Surrogate-model predictions

* monoclinic HfO2, Cu–Lu defect pair (CuHf–LuHf): estimated HSE binding energy (Cu_Hf^-1 + Lu_Hf^-1 -> (Cu_Hf–Lu_Hf)^-2, isolated defects minus complex) 0.18 eV
* θ-Al2O3 (C2/m), Hf on Al's site next to W on Al's site: ML-HSE binding energy (Hf_Al^-1 + W_Al^-1 -> (Hf_Al–W_Al)^-2, isolated defects minus complex) 0.98 eV
* β-Ga2O3 (C2/m), interstitial C next to interstitial O: surrogate HSE (remark: shallow levels aren't counted) ε(-2/-1) − Ev 4.16 eV
* m-ZrO2, In–Mn defect pair (In_Zr–Mn_i): surrogate HSE (remark: shallow levels aren't counted) acceptor ionization energy (-1/0) 3.73 eV
* wurtzite AlN, Re–H defect pair (Re_Al–H_i): surrogate HSE (remark: shallow levels aren't counted) ε(-2/-1) − Ev 5.32 eV
* bixbyite In2O3 (Ia-3), Be–Mn defect pair (BeIn–MnIn): surrogate HSE binding energy (Be_In^+1 + Mn_In^+1 -> (Be_In–Mn_In)^+2, isolated defects minus complex) 0.3 eV
* Si-I, Bi–Co defect pair (Bi_Si–Co_i): ML-HSE binding energy (neutral pair from neutral constituents, isolated defects minus complex) 0.24 eV
* 4H-SiC (P63mc), Ni–Si defect pair (NiC–SiC): estimated HSE binding energy (Ni_C^-2 + Si_C^0 -> (Ni_C–Si_C)^-2, isolated defects minus complex) 0.1 eV